Machine-learning estimates, not calculations

Ni(111)/C(001) (diamond type) interface / ML-predicted r2SCAN+rVV10 (remark: this method failed its lab check) / work of separation W_sep: 3.6 J/m^2
rutile-type IrO2(110)/γ-Li3PO4(100) interface / ML-predicted r2SCAN+rVV10 (remark: this method failed a lab check: work of separation) / work of separation W_sep: 1.2 J/m^2
CoAl(110)/Ta-terminated ε-Fe2N-type Ta2N(0001) interface / ML-predicted r2SCAN+rVV10 (remark: this method has passed no lab check, and failed one on pairs that react) / work of separation W_sep: 5 J/m^2
hexagonal Ti(10-11)/cubic SrPd2(100) interface / ML-predicted r2SCAN+rVV10 / work of separation W_sep: 3.4 J/m^2
V(110)/niobium monoxide-type NbO(110) interface / ML-predicted r2SCAN+rVV10 (remark: this method has passed no lab check, and failed one on pairs that react) / work of separation W_sep: 4.1 J/m^2
Al(001) on ZrC(110) (rock salt structure) / ML-predicted r2SCAN+rVV10 (remark: this method has passed no lab check, and failed one on pairs that react) / work of separation W_sep: 4.1 J/m^2
Cu3Au-type VIr3(110)/rhombohedral YOF(0001) interface / ML-predicted r2SCAN+rVV10 (remark: this method failed a lab check: work of separation) / work of separation W_sep: 0.7 J/m^2
cubic PbF2(110)/SiC(100) [F-43m] interface / ML-predicted r2SCAN+rVV10 / work of separation W_sep: 1.4 J/m^2
L12 Ni3Si(100)/bcc Cr(110) interface / ML-predicted r2SCAN+rVV10 / work of separation W_sep: 4.9 J/m^2
V(110)/delafossite-type PtCoO2(11−20) interface / ML-predicted r2SCAN+rVV10 (remark: this method has passed no lab check, and failed one on pairs that react) / work of separation W_sep: 4.7 J/m^2
full-Heusler Co2MnAl(111)/tetragonal Sr4As2O(110) interface / ML-predicted r2SCAN+rVV10 (remark: this method failed a lab check: work of separation) / work of separation W_sep: 1.4 J/m^2
Cu(111)/rock salt-type SrO(001) interface / ML-predicted r2SCAN+rVV10 (remark: this method failed a lab check: a work of adhesion's change between two substrates) / work of separation W_sep: 0.9 J/m^2